Crystal & Symmetry & Theory & Remark & Predicted E_gap [eV] \\
\hline
hexagonal K2 Nb1 Se3 & P63/mcm, No. 193 & ML-DFT-HSE06 & - & 0.3 \\
monoclinic Be4 Hf1 O11 Se1 Th1 & C2/c, No. 15 & ML-DFT-HSE06 & - & 4.3 \\
Mo13O33 & P1 & ML-DFT-HSE06 & - & 0.8 \\
orthorhombic Ag2 Er1 Se4 Tb1 & Cmm2, No. 35 & ML-DFT-HSE06 & 4f levels left out & 1.8 \\
monoclinic Ag2 Mg1 S3 Se1 Sn1 & Cm, No. 8 & ML-G0W0 with spin-orbit coupling & - & 1.6 \\
triclinic C28H16Cu2F8P2O10 & P-1, No. 2 & ML-DFT-HSE06 & - & 3.6 \\
Ho2S3 & P31c & ML-DFT-HSE06 & 4f levels left out & 2.6 \\
triclinic ordered Ba3Mg0.5Cd0.5Br8 & P-1, No. 2 & ML-DFT-HSE06 & - & 4.5 \\